A fitted model's guesses for materials that may not exist:

compound  functional  remark  unrelaxed work of separation [J/m²]
OsTi on amorphous HfO2 with 7 O/nm² between them  ML-r2SCAN  a learned potential made the glass  3.71